Estimates for ideal, clean interfaces

formula; theory; remark; work of separation [J/m²]
film of dicalcium stannide (001) on dicesium trisulfide (110); estimated r²SCAN+rVV10; -; 1
P42/mnm MoO2(001) on Pnma Ca2Sn(100); estimated r²SCAN+rVV10; this method failed a lab check: work of separation; 1.8
film of ytterbium(100) on cesium zirconium chloride (100); estimated r²SCAN+rVV10; this method failed a lab check: work of separation; 0.3
Fm-3m AgBr(110) on Fd-3m Ca2Ta2O7(110); estimated r²SCAN+rVV10; -; 0.4
P63/mmc Pt2Si3(10-10) on Fm-3m PaAs(100); estimated r²SCAN+rVV10; -; 1.9
Fd-3m Fe3O4(100) on I-42d ZnSnP2(100); estimated r²SCAN+rVV10; this method failed a lab check: work of separation; 0.8
P42/mnm V8N(110) on Pm-3m LaPb3(110); estimated r²SCAN+rVV10; -; 2.5
film of hafnium digermanide (010) on lead zirconate (001); estimated r²SCAN+rVV10; this method failed a lab check: work of separation; 1.5
Cmcm CaAg(111) on I4/mmm TaNi2(001); estimated r²SCAN+rVV10; -; 2.7
film of tungsten disilicide (101) on barium tritelluride (100); estimated r²SCAN+rVV10; this method failed a lab check: work of separation; 1.2
film of cobalt monosilicide (110) on cesium fluoride (100); estimated r²SCAN+rVV10; this method failed a lab check: work of separation; 0.6
Fm-3m Pt(111) on P63/mcm Zr5Al3C(0001); estimated r²SCAN+rVV10; -; 5
gallium(010) bonded to tetragonal zirconia-type hafnium oxide (001); estimated r²SCAN+rVV10; this method failed a lab check: a work of adhesion's change between two substrates; 0.9
film of cesium hydride (100) on zirconium disulfide (0001); estimated r²SCAN+rVV10; -; 0.4
film of TaRu(111) on barium stannate (100); estimated r²SCAN+rVV10; this method failed a lab check: work of separation; 3.2
film of zirconium carbide (100) on rubidium hexachlorostannate (100); estimated r²SCAN+rVV10; this method failed a lab check: work of separation; 0.2
Pm-3m Ti3InN(100) on P21/c NdSe2(100); estimated r²SCAN+rVV10; this method failed a lab check: work of separation; 2.4
I4/m Ga2Te5(100) on P-3m1 SrMg2Sb2(0001); estimated r²SCAN+rVV10; -; 0.4
film of tantalum phosphide (001) on SiGe(110); estimated r²SCAN+rVV10; this method failed a lab check: work of separation; 4.2
film of niobium pentoxide (100) on SrZn2As2(0001); estimated r²SCAN+rVV10; -; 0.7
film of palladium silicide (0001) on dysprosium dihydride (111); estimated r²SCAN+rVV10; -; 2.8
film of TiW(100) [bcc (100)] on Ir3Ge7(110); estimated r²SCAN+rVV10; -; 3.8
Pbcn MgTe2O5(001) on R3m GeTe(11-20); estimated r²SCAN+rVV10; -; 0.3
film of nickel disilicide (111) on Co2MnSi(111); estimated r²SCAN+rVV10; -; 5
film of hafnium tritelluride (001) on lead sesquioxide (100); estimated r²SCAN+rVV10; this method failed a lab check: work of separation; 0.4
film of Co2Al9(001) on Ir3Ge7(100); estimated r²SCAN+rVV10; -; 2.7
film of ruthenium(10-11) on titanium hydride (101); estimated r²SCAN+rVV10; -; 3.8
film of indium(101) on bismuth indate (010); estimated r²SCAN+rVV10; this method failed a lab check: work of separation; 0.9
film of SrAg5(0001) on Ta2Ni(110); estimated r²SCAN+rVV10; -; 3
film of platinum manganese (110) on barium tritelluride (101); estimated r²SCAN+rVV10; this method failed a lab check: work of separation; 1.7
I4/mcm Cr5B3(001) on Pna21 ZnGeN2(010); estimated r²SCAN+rVV10; this method failed a lab check: work of separation; 4.5
film of niobium monoboride (111) on Ag3Sn(001); estimated r²SCAN+rVV10; -; 2.5